Values estimated by a neural network for real and hypothetical materials:

1. Ca2PbO4 (dicalcium lead tetraoxide) (Pbam): ML-r²SCAN, quasi-harmonic to first order mean linear thermal expansion at 300 K by r2SCAN 11 10⁻⁶/K